Estimated by a model fitted to DFT

2H-tungsten diselenide, Nb_W–Re_W center / surrogate DFT-HSE06 / binding energy of the complex (Fermi energy at the conduction band edge, positive if bound): -0.04 eV
HfZrO4 [Pc], Ga on Hf's site next to Ge on Hf's site, an ordered alloy / ML-predicted DFT-HSE06 (remark: shallow levels aren't counted) / (2+/+) CTL above the VBM: 0.44 eV
θ-aluminum oxide [C2/m, no. 12], Si_Al–Y_Al center / estimated DFT-HSE06 / binding energy of the complex (Fermi energy at mid-gap, positive if bound): 0.14 eV
C [Fd-3m], interstitial C next to interstitial F / ML-DFT-HSE06 (remark: shallow levels aren't counted) / (−/2−) CTL above the VBM: 5.14 eV
wurtzite ZnO [P63mc], Cu on Zn's site next to interstitial Co / surrogate DFT-HSE06 / binding energy of the complex (neutral pair from neutral constituents, positive if bound): 1.12 eV
monoclinic zirconium dioxide, interstitial Ni (Niᵢ) diffusion, q=+1 / estimated DFT-r2SCAN / migration barrier: 2.55 eV
4H-silicon carbide, Sc_Si–Nᵢ center / ML-estimated DFT-HSE06 / binding energy of the complex ((Sc_Si–Nᵢ)′ from Sc_Si′ + Nᵢ×, positive if bound): 0.58 eV
monoclinic hafnia [P2₁/c, no. 14], Cᵢ–Hᵢ center / ML-estimated DFT-HSE06 (remark: shallow levels aren't counted) / (5+/3+) CTL above the VBM: 2.35 eV